Properties predicted by machine learning for possibly hypothetical materials (not simulated directly):

BaO2 in C2/c, at 300 K / ML-r2SCAN / 100 × κ$_C$/(κ$_P$ + κ$_C$) 9.1
Zn2AtV3O8 in R-3, at 300 K / ML-r2SCAN+U / 100 × κ$_C$/(κ$_P$ + κ$_C$) 8.8
Hg$_2$ReAsO$_6$ in P1, T/K = 300 / ML-r2SCAN+U / 100 × κ$_C$/(κ$_P$ + κ$_C$) 18.8
Ba2CaAl2N4 in C2/m, at 300 K / ML-r2SCAN+rVV10 / 100 × κ$_C$/(κ$_P$ + κ$_C$) 3.6
SmGa$_2$BiO$_6$ in P$\bar{1}$, T/K = 300 / ML-r2SCAN / 100 × κ$_C$/(κ$_P$ + κ$_C$) 17.1
Al$_{10}$VCo$_3$O$_{19}$ in C2, T/K = 300 / ML-r2SCAN+U / 100 × κ$_C$/(κ$_P$ + κ$_C$) 5.5
SrZr(BO$_3$)$_2$ in R$\bar{3}$, T/K = 300 / ML-r2SCAN / 100 × κ$_C$/(κ$_P$ + κ$_C$) 6.2
Cu2NiSnO5 in C2/m, at 300 K / ML-r2SCAN+U / 100 × κ$_C$/(κ$_P$ + κ$_C$) 2.5